Within ML-HSE06 hybrid DFT, Ge2Pt15SiY3 (C2/m) is found to have an estimated E_gap of 0.00 eV.
Within ML-r2SCAN meta-GGA, a HfGe/InAs(001) stack is found to have a γ_int of 0.52 J/m².
Within ML-r2SCAN+U, MgRbTe3Y (Cmcm) is found to have a B0 of 19.5 GPa.
Pm-3m Ni3Ge(111) on Pm-3m HfIr3(110) was studied in ML-r2SCAN+rVV10 (remark: this method failed a lab check), where its ideal work of separation (W_sep) equals 4.67 J/m².